Estimates, from a fitted model

ML-estimated band-gap energy [eV]:
Lu$_{0.8}$La$_{0.2}$VO$_4$ | 3.56
Ba$_{3.5}$Tl$_{1.5}$Te$_3$ (I4/mcm) | 1.36
Cd$_{0.9}$Zn$_{0.5}$S$_{0.5}$Se$_{0.1}$ | 1.31
SrTeWO$_5$F$_2$ | 3.70
CdBiSe$_2$Cl | 1.53
Tm3CoTe6 | 0.28
RbTaSiS$_5$ | 2.00
Ti$_{0.4}$Zr$_{0.6}$O$_2$ | 3.65
Cd$_3$Sb$_{1.8}$P$_{0.2}$ | 0.24
Sn$_{0.8}$Co$_{0.2}$S$_2$ | 1.59
CuGaS$_{0.43}$Se$_{1.57}$ | 1.86
Ba0.9Mn0.1Sm2S4 | 2.33
Ce$_2$O$_2$SiN$_2$ | 2.53
NaInS$_{1.7}$Se$_{0.3}$ | 2.84
CsMgPSe4 | 2.55
LiYb$_3$S$_5$ | 2.10
Mo$_2$H$_7$B$_3$S | 3.07
Sr$_{0.05}$Eu$_{0.95}$H$_2$ | 1.83
Zr2SeN2 | 2.52
TbSbSe4 | 1.01
Ba$_6$Mg$_7$H$_{26}$ | 3.53
BaMn$_{0.03}$Co$_{1.97}$As$_2$O$_8$ | 2.79
Na$_2$ZnSiS$_4$ | 3.83
SrLaIO$_2$ | 4.66